compound	space group	case	functional	formation energy without structural relaxation [eV]
Zr6Ir7Ga16	Fm-3m	neutral Ir vacancy, Ir-rich	ML-r2SCAN	1.76
Zr2ScMnN4	No. 74	neutral N vacancy (VN), N-rich	ML-r2SCAN	3.30
PdCaBaO3	No. 12	neutral O vacancy (VO), O-rich	ML-r2SCAN	3.57
CuLiAsO4	No. 74	neutral Cu vacancy (VCu), Cu-rich	ML-r2SCAN	4.89
MnSi	No. 198	neutral Mn vacancy (VMn), Mn-rich	ML-r2SCAN	2.21
LaRuGa3	I4mm	neutral Ga vacancy, Ga-rich	ML-r2SCAN	1.93
WSr2O4S	No. 13	neutral Sr vacancy (VSr), Sr-rich	ML-r2SCAN	8.5
Tc5N6	No. 193	neutral N vacancy (VN), N-rich	ML-r2SCAN	1.56
Au3Ba2Ge	No. 55	neutral Au vacancy (VAu), Au-rich	ML-r2SCAN	1.16
Ba3Ge2B6O16	No. 2	neutral Ba vacancy (VBa), Ba-rich	ML-r2SCAN	11.8
Rh9Ni2Ba	No. 191	neutral Ba vacancy (VBa), Ba-rich	ML-r2SCAN	4.57
Al4Mg3SrO10	No. 4	neutral O vacancy (VO), O-rich	ML-r2SCAN	6.8